ML estimates (not simulated directly):

Calculations on MgTe3 in #123 with ML-r²SCAN+rVV10 yield a formation enthalpy of -0.34 eV atom⁻¹.

Calculations on ScIn7N8 in P42/nmc (at 300 K) with ML-r2SCAN yield a phonon thermal conductivity of the isotopically pure crystal of 55 W/m·K.